Machine-learning estimates, not calculations

When Hf on Ga's site next to interstitial Be in wurtzite GaN (P63mc) is calculated with estimated HSE06 hybrid DFT, the binding energy (positive if they attract) (Hf_Ga(+1) + Be_i(+2) + 2 e⁻ → Hf_Ga–Be_i(+1)) is -0.18 eV.
When the Cu_i-N_C associate in 4H-SiC is calculated with ML-predicted HSE06 hybrid DFT (remark: shallow levels aren't counted), the transition level above valence band (+2/0) is 1.9 eV.
When the N_i-Si_Zr associate in HfZrO4 (hafnium zirconium oxide) (Pc) (modeled as an ordered alloy) is calculated with surrogate HSE06 hybrid DFT, the binding energy (positive if they attract) (between neutral defects) is 1.07 eV.
We ran ML-predicted HSE06 hybrid DFT on the N_O-Be_Hf associate in o-HfO2 (Pca21) (remark: shallow levels aren't counted) and found that its transition level above valence band (0/-1) is 2.68 eV.
We ran ML-predicted r2SCAN meta-GGA on diffusion of O-site Cl via O vacancies in tetragonal ZrO2 (P42/nmc) (singly positive) and found that its migration barrier is 3.52 eV.
When the Cl_i-Ge_Al associate in sapphire (Al2O3) is calculated with estimated HSE06 hybrid DFT, the binding energy (positive if they attract) (Ge_Al(-1) + Cl_i(-1) → Ge_Al–Cl_i(-2)) is 0.55 eV.
When the Sn_La-Cd_La associate in hexagonal La2O3 is calculated with ML-predicted HSE06 hybrid DFT, the binding energy (positive if they attract) (Cd_La(+1) + Sn_La(+1) → Cd_La–Sn_La(+2)) is 0.41 eV.
When the Sr_In-Cd_In associate in ZB InP is calculated with ML-HSE06 hybrid DFT, the binding energy (positive if they attract) (Cd_In(-1) + Sr_In(+1) + h⁺ → Cd_In–Sr_In(+1)) is 0.44 eV.